Formula  Symmetry  Case  Method  Remark  Result
BaAg2O2  I41/amd  Ag migration by the interstitial mechanism, charge: 1, path: the easiest  ML-HSE06 on a learned potential's paths  -  migration barrier 0.11 eV
magnesium ruthenium antimonide (Mg₅RuSb₂)  I4/mcm, No. 140  -  ML-r2SCAN  -  energy of formation -0.24 eV/atom
barium zirconium oxide (BaZr₂O₅)  C2/m, No. 12  -  ML-HSE06  -  electronic permittivity 3.89
MgPd (100) [Pm3̄m]/YRh₂ (100) [Fd3̄m]  -  -  ML-r2SCAN+rVV10  this method failed a lab check  work of separation 3.60 J/m²
KYNbPO7  P21/c  -  ML-r2SCAN  -  electronic permittivity by r2SCAN 3.27
PbF₂ (110) [Fm3̄m]/Bi₂S₃ (100) [Pnma]  -  -  ML-r2SCAN+rVV10  this method failed a lab check  work of separation 0.36 J/m²
ZrO₂ (100) [P4₂/nmc]/SnO₂ (100) [P4₂/mnm] heterojunction  -  -  ML-r2SCAN+rVV10 with HSE06 band edges  -  valence offset (film less substrate) 0.44 eV
Ta (110) on top of PbWO₄ (101)  -  -  ML-r2SCAN+rVV10 with HSE06 band edges  -  electron barrier 1.28 eV
Al₂Ba₃O₁₀RhSmSr  Fdd2, No. 43  -  ML-r2SCAN  -  static permittivity 17.1
lanthanum gallate  Pnma, No. 62  Mn substituting for Ga (MnGa)  an ML model of the study of a defect (r2SCAN, against HSE06's band edges, with one trapped carrier's self-interaction removed)  further charges may be stable  defect's formation energy in mid-gap, under the growth that favours it -0.03 eV
a-Nd₂O₃/In₂AsP gate stack  -  -  ML-r2SCAN with hybrid band edges  a learned potential made the glass; this method failed a lab check; 4f levels left out  electron barrier 2.58 eV
KDyS₂ (0001) [R3̄m]/CaUO₄ (011̄2) [R3̄m] heterojunction  -  -  ML-r2SCAN+rVV10 with HSE06 band edges  4f levels left out  valence offset (film less substrate) 2.79 eV
strontium bismuth titanium oxide (SrBi₇Ti₆O₂₄)  P1, No. 1  -  ML-r2SCAN  -  mean electron mass 4.3 m_e
interface of KTaO₃ with YLuO₃ on a (001) BaHf₀.₂₅Ti₀.₇₅O₃ substrate  -  -  an ML model of a dielectric-dependent hybrid + spin-orbit coupling  this method failed a lab check  hole barrier from the first layer into the second -0.32 eV
N₁₃NbSmTh₄Zr₆  R3̄m, No. 166  -  ML-r2SCAN, quasi-harmonic to first order  -  mean linear thermal expansion at 300 K by r2SCAN 7.2 10⁻⁶/K
Os (0001) on top of ZrO2-ended BaZrO₃ (001)  -  -  ML-r2SCAN+rVV10 with HSE06 band edges  -  electron barrier 1.96 eV
Sc12In5Te7C3Se3  I4/mmm  -  ML-r2SCAN  -  bulk modulus 61 GPa
single-layer SnSe₂ in contact with ZrSiSe  -  -  ML-r2SCAN+rVV10  -  unrelaxed work of separation 0.25 J/m²
gadolinium indium fluoride (GdInF₆)  Fm3̄m, No. 225  -  ML-r2SCAN  -  hole mass 3.4 m_e
ZrGeB  Cm  -  ML-r2SCAN  -  estimated band gap 0.00 eV
lanthanum yttrium phosphide (LaY₄P₅)  Immm, No. 71  -  ML-r2SCAN  -  bulk modulus 87 GPa
C₁₂H₁₈Cl₃GaO₂Hf₂Ge  P1̄, No. 2  -  ML-HSE06  -  estimated band gap 4.43 eV
C₁₄H₁₂CdO₇  Ima2, No. 46  -  ML-r2SCAN  -  mean lattice thermal conductivity with one isotope of each element at 300 K by the Boltzmann equation in r2SCAN 1.19 W/(m K)
Sc2Ir5Ge  Pbam  Ir migration by the vacancy mechanism, path: the easiest  ML-r2SCAN on a learned potential's paths  -  migration barrier 2.37 eV